Surrogate-model predictions

Calculations on LiPb(101̄1) (R3̄m) on ZnTiO₃(101̄4) (R3̄) with surrogate r²SCAN+rVV10 (remark: this method failed a lab check: work of separation) yield a work of separation of 1.27 J/m².
Calculations on I-42d CuGaTe2(110) on P4/nmm Ba2OTe(001) with surrogate r²SCAN+rVV10 yield a work of separation of 0.34 J/m².
Calculations on ScTaO₄(110) (P2/c) on NdAlO₃(101̄4) (R3̄c) with surrogate r²SCAN+rVV10 yield a work of separation of 2.19 J/m².
With surrogate r²SCAN+rVV10, we obtain for In(101) (I4/mmm) on BaTe₃(100) (P4̄2₁m) (remark: this method failed a lab check: work of separation) a work of separation of 0.93 J/m².